Machine-learning estimates, not calculations

## Fm-3m Pt(111) on P-4m2 AlGaAs2(112) [zincblende (110)]
surrogate r2SCAN+rVV10 results
remark: this method failed a lab check: work of separation
work of interfacial separation: 2.66 J/m²

## AlN (0001)A on top of t-HfO2 (101)
surrogate r2SCAN+rVV10 results
work of interfacial separation: 2.43 J/m²

## LaCu2 (10-11) on top of Bi2Se3 (0001)
surrogate r2SCAN+rVV10 results
remark: this method failed a lab check: work of separation
work of interfacial separation: 1.39 J/m²

## HoTl (111) on top of Ta2AlC (0001)
surrogate r2SCAN+rVV10 results
work of interfacial separation: 3.24 J/m²

## LaMg (110) on top of Ti3AlN (111)
surrogate r2SCAN+rVV10 results
work of interfacial separation: 2.38 J/m²

## Fd-3m LiGa(111) on R-3m Bi4Se3(0001)
surrogate r2SCAN+rVV10 results
work of interfacial separation: 0.96 J/m²

## P4/mmm FeNi(001) on I-4 Cu2ZnSnS4(001)
surrogate r2SCAN+rVV10 results
remark: this method failed a lab check: work of separation
work of interfacial separation: 2.66 J/m²

## NdMg2 (111) on top of Tl (10-11)
surrogate r2SCAN+rVV10 results
work of interfacial separation: 1.52 J/m²

## P63/mmc BN(0001) on P-3m1 CaI2(0001)
surrogate r2SCAN+rVV10 results
work of interfacial separation: 0.2 J/m²

## Sr(111) on TiSi(001) (FeB structure)
surrogate r2SCAN+rVV10 results
remark: this method has passed no lab check, and failed one on pairs that react
work of separation (WoS): 1.52 J/m²

## PdCoO2 (01-12) on top of AgAlO2 (10-10)
surrogate r2SCAN+rVV10 results
remark: this method failed a lab check: work of separation
work of interfacial separation: 1.49 J/m²

## Zn (0001) bonded to Mo-ended SrMoO3 (001)
surrogate r2SCAN+rVV10 results
remark: this method has passed no lab check, and failed one on pairs that react
work of separation (WoS): 1.25 J/m²

## P63/mmc Re(10-11) on C2221 Y3TaO7(110)
surrogate r2SCAN+rVV10 results
remark: this method failed a lab check: work of separation
work of interfacial separation: 2.03 J/m²

## I4/mmm In(110) on P21/c Pt5Se4(001)
surrogate r2SCAN+rVV10 results
work of interfacial separation: 1.4 J/m²

## Pnnm CaBr2(010) on Cmce KO(010)
surrogate r2SCAN+rVV10 results
work of interfacial separation: 0.2 J/m²

## NbPd3 (112) on top of Ru (0001)
surrogate r2SCAN+rVV10 results
work of interfacial separation: 5.13 J/m²

## ThO2 (111) on top of P (010)
surrogate r2SCAN+rVV10 results
work of interfacial separation: 0.37 J/m²

## LaRh2 (100) on top of NbPd3 (001)
surrogate r2SCAN+rVV10 results
work of interfacial separation: 4.5 J/m²

## Pmn21 Cu2ZnSiS4(010) on R-3m Bi2Te2S(0001)
surrogate r2SCAN+rVV10 results
work of interfacial separation: 0.3 J/m²

## Ti2AlC (0001) on top of W5Si3 (101)
surrogate r2SCAN+rVV10 results
work of interfacial separation: 4.53 J/m²

## trigonal La2O3 (0001) on top of SrY2O4 (100)
surrogate r2SCAN+rVV10 results
work of interfacial separation: 1.07 J/m²

## La (001) bonded to C54-type TiSi2 (001)
surrogate r2SCAN+rVV10 results
remark: this method has passed no lab check, and failed one on pairs that react
work of separation (WoS): 2.33 J/m²

## HgF2 (100) on top of KZnF3 (100)
surrogate r2SCAN+rVV10 results
work of interfacial separation: 0.97 J/m²

## AgGaSe2 (110) on top of MgGeAs2 (110)
surrogate r2SCAN+rVV10 results
work of interfacial separation: 1.16 J/m²